Learned estimates of DFT results for materials that may not exist (not simulated directly)

Q: What does ML-r2SCAN and r2SCAN+rVV10 give for Pa4Cl3O4F9 [P1]?
A: The static ε_r is 13.

Task: estimate the ML-DFT-r2SCAN result for Y2VGe24Mo12Pd [Pmm2].
Answer: shear modulus of elasticity 109 GPa

Task: estimate the ML-r2SCAN+rVV10 result for BaLu2Th4S12 [C2/m].
Answer: bulk elastic modulus 43 GPa

Q: What does ML-r2SCAN+rVV10 with HSE06 band edges give for K on Al's site in Al2SnS4 [P4/n] (remark: further charges may be stable)?
A: The acceptor level (1-/0) above E_v is 0.7 eV.

Task: estimate the ML-r2SCAN with HSE06 band edges result for S vacancy in Li2AgAsS4 [Pmm2] (remark: further charges may be stable).
Answer: acceptor level (1-/0) above E_v 2.0 eV

Q: What does ML-r2SCAN+U give for NiReO3 [R3c]?
A: The estimated band-gap energy is 1.1 eV.

Task: estimate the ML-r2SCANh result for Ag2CdSnSe4 [Pmn21].
Answer: static ε_r 11

Task: estimate the ML-DFT-r2SCAN result for Mo2TcSi [P42/mmc].
Answer: formation energy -0.3 eV/atom

Task: estimate the ML-DFT-r2SCAN result for a neutral La vacancy in La2Rh7 [R-3m] (La-rich growth conditions).
Answer: defect formation enthalpy ΔH_f 4.4 eV

Q: What does ML-DFT-r2SCAN give for La(OH)2F [P21/m] (at 300 K)?
A: The κ_lat without phonon-isotope scattering is 3 W m-1 K-1.

Q: What does ML-RPBE give for the (100) surface plane of Ni3CN [Pm-3m]?
A: The RPBE adsorption energy of CO is -1.2 eV.

Task: estimate the ML-r2SCAN with HSE06 band edges result for Hf2Si on top of α-Ga2O3(0001) (remark: this method failed a lab check).
Answer: barrier height Φ_Bn -0.1 eV

Q: What does ML-DFT-HSE06 give for a Zr substitutional on B in LiGeBO4 [I-4] (remark: further charges may be stable)?
A: The acceptor level (1-/0) above E_v is 5.6 eV.

Q: What does ML-r2SCAN with HSE06's shift give for amorphous Co72Hf28 oxide (remark: a learned potential made the glass; this method failed a lab check)?
A: The estimated Tauc bandgap E_g is 3.9 eV.

Task: estimate the ML-r2SCAN+rVV10 result for amorphous Ti74Te26 oxide (remark: a learned potential made the glass).
Answer: energy of formation -2.7 eV/atom

Q: What does ML-HSE06 with spin–orbit coupling give for a Ga0.6875In0.3125P/In0.0625Al0.9375As0.5625Sb0.4375 heterostructure, pseudomorphic on In0.47Al0.53As(110) (remark: this method failed a lab check)?
A: The valence-band offset (In0.3125Ga0.6875P minus In0.0625Al0.9375As0.5625Sb0.4375) is -0.2 eV.

Q: What does ML-r2SCAN+rVV10 give for SnSb2Te4(0001) on a TaSe3(001) substrate (remark: this method failed a lab check)?
A: The work of interfacial separation is 0.3 J/m2.

Task: estimate the ML-r2SCAN with HSE06 band edges result for RhTe2 on top of Si(001) (remark: this method failed a lab check).
Answer: barrier height Φ_Bn 0.5 eV

Q: What does ML-DFT-r2SCAN give for Zn2MoO4(SeO3) [P21]?
A: The static ε_r is 8.

Q: What does ML-r2SCAN+rVV10 give for FrAgMgS2 [Cmme]?
A: The shear modulus of elasticity is 12 GPa.

Task: estimate the ML-DFT-r2SCAN result for the a-ZrO2/crystalline Ta3W interface, interfacial oxygen 4.5 nm⁻² (remark: a learned potential made the glass; this method failed a lab check).
Answer: eWF 3.8 eV

Q: What does ML-DFT-r2SCAN give for Ni2Ga3 on top of InGaP2(110)?
A: The areal energy density of the interface is 1.0 J/m2.

Q: What does ML-r2SCAN with HSE06 band edges give for Ta2AlC on top of Si(111), with Sb segregation (remark: this method failed a lab check)?
A: The barrier height Φ_Bn is 0.2 eV.

Q: What does ML-DFT-r2SCAN give for a-Fe0.81Co0.1B0.09 (remark: a learned potential made the glass)?
A: The density is 7.6 g/cc.

Task: estimate the ML-r2SCAN+rVV10 with HSE06 band edges result for the 1L-WSi2N4/RuAl(110) interface (remark: this method failed a lab check).
Answer: barrier height Φ_Bn 1.2 eV

Task: estimate the ML-r2SCAN+rVV10 with HSE06 band edges result for a F substitutional on Te in CaInAgTe3 [P21/m] (remark: further charges may be stable).
Answer: donor level (0/1+) above E_v 0.7 eV

Q: What does ML-r2SCAN+rVV10 with HSE06 band edges give for an AgBr(100)/Fe2O3(0001) stack?
A: The valence-band offset (AgBr minus Fe2O3) is 0.9 eV.

Task: estimate the ML-DFT-HSE06 result for Zr7TiMn7Ag4Se32 [P1].
Answer: estimated band-gap energy 0.0 eV

Q: What does ML-DFT-r2SCAN give for HfTaN3 [R3c]?
A: The r2SCAN electronic dielectric constant is 10.

Task: estimate the ML-r2SCAN with HSE06 band edges result for Nb on Ga's site in Sr2GaNbO6 [I4/m] (remark: further charges may be stable).
Answer: acceptor level (1-/0) above E_v 4.2 eV

Task: estimate the ML-r2SCAN+rVV10 with HSE06 band edges result for a La2TiO5(001)/ScPdSb(110) stack, coincidence cell 2.
Answer: valence-band offset (La2TiO5 minus ScPdSb) -4.0 eV

Q: What does ML-r2SCAN+rVV10 with HSE06 band edges give for Mn on Bi's site in Bi2Te2Se [R-3m] (remark: further charges may be stable)?
A: The acceptor level (1-/0) above E_v is 0.2 eV.